# Approximate values from a learned model for real and hypothetical materials

Within ML-HSE06, C₁₂H₁₄N₄O₆Zn [P1̄] is found to have an estimated Eg of 4.01 eV. Within ML-HSE06, Y5Se7 [C2/m] is found to have an estimated Eg of 0.00 eV. Within ML-HSE06, Ga7Ti2V7O32 [P1] is found to have an estimated Eg of 4.19 eV. SrZnCoF6 [P-31c] was studied in ML-HSE06, where its estimated Eg equals 5.16 eV.